Estimates, from a fitted model

Each compound, then its ML-estimated band gap [electronvolts]
Y0.04Al0.96N: 5.65
Li2Pt3I14: 0.89
Cd0.3Zn0.7Se: 2.29
gallium orthovanadate: 3.03
CsCu: 2.35
CuI2: 1.48
Rb2ZnGe3S8: 3.23
KY0.7Al0.3S2: 3.63
Rh2O2.85Ge0.15: 1.40
Hg3I2O2: 2.21
Zn0.2Cu1.8O: 2.08
Ba2InBrO3: 3.31
Gd2W4SO14: 3.11
erbium orthoniobate: 4.95
Nb2Ag0.5Rb0.5PS10: 1.65
Sr3Bi2Se2S4: 1.07
In0.3Sn0.7S: 1.17
Na2PtI6: 1.30
FeTePbCl11: 2.16
K2TlCrS4 [Fddd, No. 70]: 1.44
K1.5H0.5SeMn2O6: 2.62
Cs2Pt0.25Sn0.75I6: 1.24
Gd1.7Nd0.3O3 [C2/m, No. 12]: 5.35
LaB0.9Al0.1N2: 3.43
Er0.92Y0.08Ni0.96Sb [F-43m]: 0.17
In2Ag2Bi2S3Cl8: 2.12
Tb3BiB4Te3O9: 1.98
CsZnCl3: 6.40
elemental fluorine: 6.13
MnVMgO4: 1.77
NaBi(WS4)2 [I4_1/a, No. 88]: 1.55
Sr0.77La0.23TiO3: 3.30